{"formula": "FrInH4", "sg": "I41/amd, #141", "xc": "ML-HSE06", "predicted band gap [eV]": 4.84}
{"formula": "Mg3Ho2SnO8", "sg": "P2/m, #10", "xc": "ML-HSE06", "remark": "4f levels left out", "predicted band gap [eV]": 4.76}
{"formula": "Ba6Bi2PSe", "sg": "R-3m", "xc": "ML-HSE06", "predicted band gap [eV]": 0.00}
{"formula": "Mg2PuN3", "sg": "Pnma, #62", "xc": "ML-DD-RSH-CAM", "predicted band gap [eV]": 1.63}